Machine-learning estimates for materials that may not exist (not simulated directly)

When the K0.5Na0.5TaO3–SrZrO3 heterointerface, pseudomorphic on Ba0.5Ca0.5HfO3(001) is calculated with an ML model of a dielectric-dependent hybrid+SOC (remark: this method failed a lab check), the hole barrier from K0.5Na0.5TaO3 into SrZrO3 is 0.5 eV.